TaCu2O4Cl in P-1, triclinic
functional: ML-r2SCAN+U
transverse contraction ratio: 0.31

YTmO2Cl2 in P3m1, trigonal
functional: ML-r²SCAN
frequency of the highest phonon mode: 607 cm⁻¹